compound & symmetry & case & theory & remark & result \\
\hline
Al5 Rh6 Sc1(010) slab & No. 65 & - & ML-r²SCAN & - & surface energy γ 1.89 J m⁻² \\
Al3 Ge1 Li1 Sb2 & No. 156 & aluminum self-interstitial & an ML model of the study of a defect (r2SCAN+rVV10, against HSE06's band edges) & further charges may be stable & E$_{form}$ (mid-gap Fermi level, growth conditions favoring the defect) 1.90 eV \\
Mo1 O4 Zn1(103) slab & No. 88 & - & ML-r²SCAN & - & surface energy γ 0.48 J m⁻² \\
Be5 Na2 O6(001) slab & No. 115 & from the bulk band edges & ML-r²SCAN & - & ionization potential (IP) 2.76 eV \\
C$_{8}$H$_{2}$Cu$_{2}$O$_{6}$ & No. 1 & - & ML-HSE & - & ε$_{∞}$ 3.30 \\
Ge1 Mn1 S4 & No. 10 & - & ML-r2SCAN+rVV10 & - & elastic shear modulus 25.6 GPa \\
PdSb$_{2}$/O-terminated diamond (110) metal-semiconductor junction & - & - & ML-r²SCAN & - & interfacial energy γ 1.75 J m⁻² \\
1L-MoS$_{2}$ on a V (110) electrode & - & - & ML-r2SCAN+rVV10 & - & work per unit area to rigidly separate the interface 2.55 J m⁻² \\
Pt3PS4 & I-42m & - & ML-HSE & - & predicted energy band gap 0.00 eV \\
interface between Ru (0001) and TiC (001) (rock salt type) & - & - & ML-r2SCAN+rVV10 & this method failed a lab check & ideal work of separation (W$_{sep}$) 3.80 J m⁻² \\
Rb1 Te1 Tl1 & No. 62 & - & ML-HSE06+D3 & - & predicted energy band gap 1.72 eV \\
Si5 Zr1(131) slab & No. 65 & - & ML-r²SCAN & - & vacuum work function 4.39 eV \\
P63/mmc Li3As(0001) on P42/mnm TiO2(110) & - & - & ML-r2SCAN+rVV10 with HSE06 band edges & - & valence band step from TiO$_{2}$ to Li$_{3}$As 2.94 eV \\
Al$_{0.56}$Hf$_{0.28}$Si$_{0.16}$O$_{x}$ glass & - & - & ML-r²SCAN & a learned potential made the glass & zero-frequency dielectric constant 10.3 \\
interface between Pd (001) and MgB-ended MgB$_{2}$ (10−14) (aluminium diboride type) & - & - & ML-r2SCAN+rVV10 & this method failed a lab check & ideal work of separation (W$_{sep}$) 3.76 J m⁻² \\
Ba2Au2Ga & C2/m & - & ML-r²SCAN & - & ΔH$_{f}$ -0.67 eV per atom \\
crystalline Nb$_{3}$TaN$_{4}$/Al$_{2}$O$_{3}$ interface & - & - & ML-r²SCAN & a learned potential made the glass; this method failed a lab check & Φ$_{m}$,eff 4.88 eV \\
C$_{15}$H$_{11}$FP$_{2}$O$_{3}$S & No. 2 & - & ML-r2SCAN+rVV10 & - & effective hole mass 9.5 m0 \\
C21H15NO3 & P-1 & - & ML-HSE & - & predicted energy band gap 3.09 eV \\
ZnSe$_{0.6875}$Te$_{0.3125}$/ZnS interface on a (001) Zn$_{0.5625}$Mg$_{0.4375}$Se substrate & - & - & ML-HSE06 + SOC & this method failed a lab check & conduction band step from ZnSe$_{0.6875}$Te$_{0.3125}$ to ZnS -0.04 eV \\
P4mm PbTiO3(210) on I41/amd ScAsO4(100) & - & - & ML-r2SCAN+rVV10 with HSE06 band edges & - & valence band step from ScAsO$_{4}$ to PbTiO$_{3}$ 2.26 eV \\
V & No. 194 & yttrium dissolved at low concentration & ML-r²SCAN & - & ΔH$_{sol}$ (elemental solute reference) 2.44 eV \\
GaAs$_{0.6875}$Sb$_{0.3125}$/InAs interface on a (110) GaSb substrate & - & - & ML-HSE06 + SOC & this method failed a lab check & conduction band step from GaAs$_{0.6875}$Sb$_{0.3125}$ to InAs -0.11 eV \\
Mg1 O6 Pt1 Te1 & No. 65 & at 300 K & ML-r²SCAN & - & κ$_{L}$ (isotopically pure) 25.4 W/m·K \\
Cu1 Mo1 O4 & No. 84 & - & ML-GGA-PBEsol & - & ΔH$_{f}$ -1.45 eV per atom \\
ZnIn2S4 & I-42m & Zn vacancy & ML-r2SCAN with HSE06 band edges & further charges may be stable & (0/-) acceptor level above the valence band 1.10 eV \\
hexagonal Zn (0001) on hexagonal V$_{2}$AlC (0001) & - & - & ML-r2SCAN+rVV10 & this method failed a lab check & separation work 3.55 J m⁻² \\
F7 Si1 V1 & No. 147 & - & ML-r2SCAN+U & - & electron effective mass m* 28 m0 \\
Nd3Sc9Zn8Te4 & I-42d & - & ML-r2SCAN+rVV10 & 4f levels left out & predicted energy band gap 0.00 eV \\
interface between Zn (0001) and NaTaO$_{3}$ (120) (orthorhombic perovskite type) & - & - & ML-r2SCAN+rVV10 & this method failed a lab check & ideal work of separation (W$_{sep}$) 0.42 J m⁻² \\
Ca3 O4 Y1(310) slab & No. 221 & - & ML-r²SCAN & - & vacuum work function 2.91 eV \\
Ti & P63/mmc & dilute Ni solute & ML-r²SCAN & - & ΔH$_{sol}$ (elemental solute reference) 0.26 eV \\